Estimated by a model fitted to DFT

ML-estimated r2SCAN+rVV10 predicts that the ZrMo₂ (100) (Fd-3m)/NdZn (100) (Pm-3m) interface has a work of interfacial separation of 3.76 J m⁻².

ML-estimated r2SCAN+rVV10 gives Im-3m Nb(110) on P6/mmm BaAg5(10-10) a work of interfacial separation of 2.51 J m⁻².